## two-layer MgAl2Te4 slab
ML-r²SCAN+rVV10 results
remark: this method failed a lab check
work of adhesion: 0.23 J/m^2

## bilayer MoZn2Se4
ML-r²SCAN+rVV10 results
remark: this method failed a lab check
work of adhesion: 0.32 J/m^2

## bilayer As2S3
ML-r²SCAN+rVV10 results
remark: this method failed a lab check
work of adhesion: 0.26 J/m^2

## two-layer Ga2TeSi slab
ML-r²SCAN+rVV10 results
remark: this method failed a lab check
work of adhesion: 0.31 J/m^2

## two-layer MgC4H2O4(H2O)2 slab
ML-r²SCAN+rVV10 results
remark: this method failed a lab check
work of adhesion: 0.57 J/m^2

## two-layer CrOF slab
ML-r²SCAN+rVV10 results
remark: this method failed a lab check
work of adhesion: 0.35 J/m^2

## two-layer InTe slab
ML-r²SCAN+rVV10 results
remark: this method failed a lab check
work of adhesion: 0.23 J/m^2

## two-layer NbO2Cl slab
ML-r²SCAN+rVV10 results
remark: this method failed a lab check
work of adhesion: 0.26 J/m^2